Estimated by a model fitted to DFT

| compound | symmetry | system | theory | remark | result |
|---|---|---|---|---|---|
| corundum Al2O3 | - | Cr hopping between interstitial positions, q=0 | estimated r²SCAN | - | migration barrier 3.03 eV |
| quartz (SiO2) | P3221 | C substituting for O adjacent to Cd substituting for Si (CO–CdSi) | surrogate HSE06 | shallow levels aren't counted | transition level above valence band (-2/-3) 6.58 eV |
| zinc-blende BAs | - | Be hopping between interstitial positions, q=+2 | ML-estimated r²SCAN | - | migration barrier 1.03 eV |
| Sc2O3 | Ia-3 | S migration by the vacancy mechanism, bixbyite, on O's site, paired with a vacancy of O, charge +2 | surrogate HSE06 | - | migration barrier 1.91 eV |
| AlAs | F-43m | He migration by the interstitial mechanism, zinc-blende, charge 0 | estimated r²SCAN | - | migration barrier 0.88 eV |
| 4H-SiC | - | Co substituting for C adjacent to a vanadium interstitial defect | estimated HSE06 | - | binding energy (positive if they attract) (Co_C(0) + vanadium_i(+2) → Co_C–vanadium_i(+2)) 1.77 eV |
| zircon-type ZrSiO4 | - | Re substituting for Si adjacent to Ta substituting for Si (ReSi–TaSi) | ML-estimated HSE06 | shallow levels aren't counted | transition level above valence band (+4/+3) 1.99 eV |
| wurtzite AlN | P63mc | Mn on Al's site next to a vacancy of Al | estimated HSE06 | shallow levels aren't counted | transition level below conduction band (+2/+1) 5.05 eV |
| BN | F-43m | Au migration by the interstitial mechanism, zinc-blende, charge 0 | surrogate r²SCAN | - | migration barrier 1.2 eV |
| beta-Ga2O3 | C2/m | Ge on Ga's site next to interstitial Cr | ML-estimated HSE06 | shallow levels aren't counted | transition level above valence band (+4/+3) 1.02 eV |
| cubic diamond (C) | - | substitutional Cl dopant adjacent to a substitutional Ge dopant (ClC–GeC) | estimated HSE06 | shallow levels aren't counted | transition level below conduction band (0/-1) 1.19 eV |
| α-quartz GeO2 | P3121 | Ta on Ge's site next to interstitial F | ML-HSE06 | shallow levels aren't counted | transition level above valence band (+2/+1) 0.06 eV |
| ordered Hf0.5Zr0.5O2 | Pc | Li substituting for Zr adjacent to Ta substituting for Hf (LiZr–TaHf), long-range-ordered alloy | ML-estimated HSE06 | - | binding energy (positive if they attract) (Li_Zr(-3) + Ta_Hf(0) → Li_Zr–Ta_Hf(-3)) 0.2 eV |
| Si | - | N interstitial defect adjacent to a Ni interstitial defect (N(i)–Ni(i)) | estimated HSE06 | - | binding energy (positive if they attract) (N_i(-1) + Ni_i(0) → N_i–Ni_i(-1)) 0.86 eV |
| monoclinic HfO2 | - | K interstitial defect adjacent to a Mn interstitial defect (K(i)–Mn(i)) | estimated HSE06 | - | binding energy (positive if they attract) (K_i(-1) + Mn_i(-1) → K_i–Mn_i(-2)) 0.46 eV |
| InGaZnO4 | P2/m | La on Zn's site next to Si on In's site, an ordered alloy | ML-HSE06 | - | binding energy (positive if they attract) (La_Zn(+1) + Si_In(+1) → La_Zn–Si_In(+2)) 0.04 eV |
| rhombohedral perovskite LaAlO3 | - | Ga substituting for O adjacent to P substituting for La (GaO–PLa) | surrogate HSE06 | shallow levels aren't counted | transition level above valence band (0/-1) 3.31 eV |
| GaAs | - | Mo substituting for Ga adjacent to Sn substituting for Ga (MoGa–SnGa) | estimated HSE06 | shallow levels aren't counted | transition level above valence band (+2/+1) 0.52 eV |
| InP | - | Se hopping between interstitial positions, q=0 | ML-estimated r²SCAN | - | migration barrier 0.91 eV |
| β-Si3N4 | P63/m | Mg substituting for Si adjacent to Nb substituting for Si (MgSi–NbSi) | ML-estimated HSE06 | - | binding energy (positive if they attract) (Mg_Si(-2) + Nb_Si(0) → Mg_Si–Nb_Si(-2)) 0.27 eV |
| rutile SnO2 | P42/mnm | Si substituting for Sn adjacent to an O vacancy (SiSn–VO) | surrogate HSE06 | shallow levels aren't counted | transition level above valence band (+1/0) 2.8 eV |
| MgO | - | Te substituting for O adjacent to a native O interstitial (Te(O)–O(i)) | ML-HSE06 | shallow levels aren't counted | transition level above valence band (+1/0) 2.03 eV |
| GaN | - | C substituting for Ga adjacent to Te substituting for N (CGa–TeN) | estimated HSE06 | shallow levels aren't counted | transition level above valence band (+2/+1) 2.7 eV |
| zinc-blende GaSb | F-43m | Nb on Ga's site next to interstitial K | ML-predicted HSE06 | - | binding energy (positive if they attract) (Fermi level at mid-gap) 0.15 eV |
| Ge | - | substitutional O dopant adjacent to a N interstitial defect (O(Ge)–N(i)) | estimated HSE06 | - | binding energy (positive if they attract) (between neutral defects) 1.9 eV |
| monoclinic ZrO2 | - | vacancy-assisted diffusion of substitutional Be on Zr sites, q=-6 | ML-predicted HSE06 | - | migration barrier 1.91 eV |
| bixbyite In2O3 | Ia-3 | Hf on In's site next to interstitial Li | surrogate HSE06 | - | binding energy (positive if they attract) (between neutral defects) -0.34 eV |
| molybdenite (MoS2) | P63/mmc | K substituting for Mo adjacent to Mg substituting for Mo (KMo–MgMo) | surrogate HSE06 | shallow levels aren't counted | transition level above valence band (-2/-3) 1.25 eV |
| anatase TiO2 | - | vacancy-assisted diffusion of substitutional Te on O sites, q=0 | ML-estimated HSE06 | - | migration barrier 3.16 eV |
| rock-salt TaC | - | vacancy-assisted diffusion of substitutional Ag on C sites | ML-predicted r²SCAN | - | migration barrier 4.13 eV |
| HfSiO4 | I41/amd | Sr on Hf's site next to Zr on Hf's site | ML-estimated HSE06 | - | binding energy (positive if they attract) (Sr_Hf(-2) + Zr_Hf(0) → Sr_Hf–Zr_Hf(-2)) 0.05 eV |
| CdTe | - | F substituting for Te adjacent to an O interstitial defect (F(Te)–O(i)) | estimated HSE06 | shallow levels aren't counted | transition level above valence band (+1/-1) 1.41 eV |